Predictions of a model fitted to DFT

ML-r²SCAN+rVV10 with HSE06 band edges run on NaMg2InSe4 in Cm, cerium substituting for indium, at the allowed chemical potentials that minimize its formation energy (remark: further charges may be stable) finished: E_form (EF at midgap) = 1.15 eV